{"formula": "monoclinic Rb8Th2UMoO14", "sg": "#8", "case": "T = 300 K", "xc": "ML-DFT (r2SCAN)", "tunnelling contribution as a percentage of thermal conductivity": 26.3}
{"formula": "cubic Sr8GeSb4", "sg": "#227", "case": "T = 300 K", "xc": "ML-r²SCAN+rVV10", "tunnelling contribution as a percentage of thermal conductivity": 10.9}
{"formula": "triclinic CdZnSi2O6", "sg": "#1", "case": "T = 300 K", "xc": "ML-DFT (r2SCAN)", "tunnelling contribution as a percentage of thermal conductivity": 8.9}
{"formula": "Al6W3O16", "sg": "P-1", "case": "at 300 K", "xc": "ML-r²SCAN+U", "tunnelling contribution as a percentage of thermal conductivity": 4.9}
{"formula": "CaBiF7", "sg": "Pa-3", "case": "at 300 K", "xc": "ML-DFT (r2SCAN)", "tunnelling contribution as a percentage of thermal conductivity": 47.1}
{"formula": "MnSn2S4", "sg": "C2/m", "case": "at 300 K", "xc": "ML-DFT (r2SCAN)", "tunnelling contribution as a percentage of thermal conductivity": 15.2}
{"formula": "monoclinic BaAl2(P2O7)2", "sg": "#4", "case": "T = 300 K", "xc": "ML-DFT (r2SCAN)", "tunnelling contribution as a percentage of thermal conductivity": 13.1}
{"formula": "rhombohedral Ti2Ru3As2", "sg": "#160", "case": "T = 300 K", "xc": "ML-DFT (r2SCAN)", "tunnelling contribution as a percentage of thermal conductivity": 1.4}
{"formula": "TiGaMo6O18", "sg": "P21", "case": "at 300 K", "xc": "ML-r²SCAN+U", "tunnelling contribution as a percentage of thermal conductivity": 19.9}
{"formula": "triclinic Gd3NpO8", "sg": "#2", "case": "T = 300 K", "xc": "ML-DFT (r2SCAN)", "tunnelling contribution as a percentage of thermal conductivity": 10.5}
{"formula": "tetragonal ordered Mg0.25Zn0.75S", "sg": "#121", "case": "T = 300 K", "xc": "ML-r²SCAN+rVV10", "tunnelling contribution as a percentage of thermal conductivity": 0.8}
{"formula": "cubic ZrOTe", "sg": "#198", "case": "T = 300 K", "xc": "ML-DFT (r2SCAN)", "tunnelling contribution as a percentage of thermal conductivity": 2.1}
{"formula": "thiospinel MnSc2S4", "case": "T = 300 K", "xc": "ML-DFT (r2SCAN)", "tunnelling contribution as a percentage of thermal conductivity": 3.7}
{"formula": "monoclinic Eu2(CO2)Cl2", "sg": "#12", "case": "T = 300 K", "xc": "ML-DFT (r2SCAN)", "tunnelling contribution as a percentage of thermal conductivity": 6.7}
{"formula": "NaGeTaO5", "sg": "P21/c", "case": "at 300 K", "xc": "ML-DFT (r2SCAN)", "tunnelling contribution as a percentage of thermal conductivity": 20.7}
{"formula": "monoclinic Nd6HfSe3O8", "sg": "#12", "case": "T = 300 K", "xc": "ML-DFT (r2SCAN)", "tunnelling contribution as a percentage of thermal conductivity": 9.1}
{"formula": "GdBi3O6", "sg": "C2/c", "case": "at 300 K", "xc": "ML-DFT (r2SCAN)", "tunnelling contribution as a percentage of thermal conductivity": 25.5}
{"formula": "CeH2CAs2O6", "sg": "C2/m", "case": "at 300 K", "xc": "ML-r²SCAN+U", "tunnelling contribution as a percentage of thermal conductivity": 11.1}
{"formula": "triclinic Ba7SrRh16S32", "sg": "#1", "case": "T = 300 K", "xc": "ML-DFT (r2SCAN)", "tunnelling contribution as a percentage of thermal conductivity": 11.2}
{"formula": "Sr2Ca6Ta3BiAs4O24", "sg": "Pnma", "case": "at 300 K", "xc": "ML-DFT (r2SCAN)", "tunnelling contribution as a percentage of thermal conductivity": 35.5}
{"formula": "orthorhombic Mg3WN4", "sg": "#31", "case": "T = 300 K", "xc": "ML-DFT (r2SCAN)", "tunnelling contribution as a percentage of thermal conductivity": 0.6}
{"formula": "Pb2(CN2)Cl2", "sg": "C2/m", "case": "at 300 K", "xc": "ML-DFT (r2SCAN)", "tunnelling contribution as a percentage of thermal conductivity": 17.4}
{"formula": "trigonal LaAlTeO6", "sg": "#163", "case": "T = 300 K", "xc": "ML-r²SCAN+U", "tunnelling contribution as a percentage of thermal conductivity": 4.2}
{"formula": "orthorhombic Rb3AlF17", "sg": "#33", "case": "T = 300 K", "xc": "ML-DFT (r2SCAN)", "tunnelling contribution as a percentage of thermal conductivity": 46.9}
{"formula": "monoclinic YMgIn2Se2S2", "sg": "#15", "case": "T = 300 K", "xc": "ML-r²SCAN+rVV10", "tunnelling contribution as a percentage of thermal conductivity": 22.8}
{"formula": "rhombohedral Tl2Nb6MnCl18", "sg": "#148", "case": "T = 300 K", "xc": "ML-r²SCAN+U", "tunnelling contribution as a percentage of thermal conductivity": 42.1}
{"formula": "orthorhombic PmLuO3", "sg": "#62", "case": "T = 300 K", "xc": "ML-DFT (r2SCAN)", "tunnelling contribution as a percentage of thermal conductivity": 22.8}
{"formula": "MoWSe3S", "sg": "C2", "case": "at 300 K", "xc": "ML-r²SCAN+rVV10", "tunnelling contribution as a percentage of thermal conductivity": 0.0}
{"formula": "rhombohedral Fe3Hg3O8", "sg": "#146", "case": "T = 300 K", "xc": "ML-r²SCAN+U", "tunnelling contribution as a percentage of thermal conductivity": 21.6}
{"formula": "AlAsO4", "sg": "P2/c", "case": "at 300 K", "xc": "ML-DFT (r2SCAN)", "tunnelling contribution as a percentage of thermal conductivity": 2.0}
{"formula": "orthorhombic CaCdO2", "sg": "#59", "case": "T = 300 K", "xc": "ML-DFT (r2SCAN)", "tunnelling contribution as a percentage of thermal conductivity": 3.5}
{"formula": "ZnSiSb2", "sg": "I-42d", "case": "at 300 K", "xc": "ML-r²SCAN+rVV10", "tunnelling contribution as a percentage of thermal conductivity": 0.5}